Values estimated by a neural network for real and hypothetical materials

At the ML-r²SCAN+rVV10 level, vanadium telluride (V3Te) (I4/mmm) shows an interband ε2 (1.5 eV) of 36.0. According to ML-DFT (r2SCAN), intermetallic YbTl3In2 (Cmcm) has an interband ε2 (1.5 eV) of 37.0. According to ML-DFT (r2SCAN), Ni5TiFe6 (C2/m) has an interband ε2 (1.5 eV) of 32.7. At the ML-DFT (r2SCAN) level, intermetallic Y3CaPt8 (R3m) shows an interband ε2 (1.5 eV) of 25.5. According to ML-r²SCAN+rVV10, bismuth thallium telluride (BiTl2Te3) (Immm) has an interband ε2 (1.5 eV) of 23.6. At the ML-DFT (r2SCAN) level, Mn4RhC2Se (P-6m2) shows an interband ε2 (1.5 eV) of 27.6. At the ML-DFT (r2SCAN) level, hafnium iridium carbide (Hf2IrC3) (P-3m1) shows an interband ε2 (1.5 eV) of 18.5. At the ML-DFT (r2SCAN) level, intermetallic TiNi7 (I4/mmm) shows an interband ε2 (1.5 eV) of 42.4.